Estimates for ideal, clean interfaces

γ-Ni(100) on top of monoclinic ZrS$_{3}$(001) / ML-estimated r²SCAN+rVV10 (remark: this method failed a lab check: work of separation) / work of separation per unit area: 2.12 J/m2
P42/mnm MnF2(100) on Fm-3m NaF(100) / ML-estimated r²SCAN+rVV10 / work of separation per unit area: 0.49 J/m2
Fd-3m YNi2(111) on R-3m B(10-11) / ML-estimated r²SCAN+rVV10 (remark: this method failed a lab check: work of separation) / work of separation per unit area: 4.56 J/m2
rhombohedral LaAlO$_{3}$(11-20) on top of brownmillerite Ca$_{2}$Al$_{2}$O$_{5}$(010) / ML-estimated r²SCAN+rVV10 / work of separation per unit area: 3.36 J/m2
cubic TaC(100) on top of β-SiB$_{3}$(100) / ML-estimated r²SCAN+rVV10 (remark: this method failed a lab check: work of separation) / work of separation per unit area: 2.97 J/m2
P-3m1 SrZn2As2(10-11) on R-3m Cs2O(10-14) / ML-estimated r²SCAN+rVV10 / work of separation per unit area: 0.82 J/m2
Pnma LaInO3(110) on F-43m ZnSe(110) / ML-estimated r²SCAN+rVV10 / work of separation per unit area: 0.69 J/m2
orthorhombic Nb$_{3}$B$_{4}$(001) on top of cubic LaSn$_{3}$(110) / ML-estimated r²SCAN+rVV10 / work of separation per unit area: 2.92 J/m2
orthorhombic Hf$_{3}$AlN(021) on top of tetragonal Sn(101) / ML-estimated r²SCAN+rVV10 / work of separation per unit area: 2.62 J/m2
tetragonal YB$_{4}$(001) on top of face-centered cubic Pt(111) / ML-estimated r²SCAN+rVV10 / work of separation per unit area: 4.37 J/m2
hexagonal WSe$_{2}$(0001) on top of HfO$_{2}$(010) [Pbca] / ML-estimated r²SCAN+rVV10 / work of separation per unit area: 0.34 J/m2
tetragonal CuGaTe$_{2}$(110) on top of cubic RuSi(110) / ML-estimated r²SCAN+rVV10 / work of separation per unit area: 1.58 J/m2
P63/mmc Dy(10-10) on P63/mmc Mg(0001) / ML-estimated r²SCAN+rVV10 / work of separation per unit area: 1.53 J/m2
hexagonal Hf(0001) on top of trigonal Ta$_{2}$C(01-11) / ML-estimated r²SCAN+rVV10 / work of separation per unit area: 4.67 J/m2
cubic CaS(100) on top of orthorhombic InS(100) / ML-estimated r²SCAN+rVV10 / work of separation per unit area: 0.5 J/m2
P4/mmm CuAu(001) on P-4m2 AlInAs2(112) [zincblende (110)] / ML-estimated r²SCAN+rVV10 (remark: this method failed a lab check: work of separation) / work of separation per unit area: 1.87 J/m2